Calculated results with some random noise added

- alpha-gallium mononitride, Mn_Ga–Li_i: approximate DFT-HSE06 ε(0/+) − E_v 0.43 eV
- monoclinic hafnium(IV) oxide, Ba_Hf–S_O: approximate DFT-HSE06 (remark: Ba_Hf–S_O(+4) may not be converged) ε(2+/4+) − E_v 1.25 eV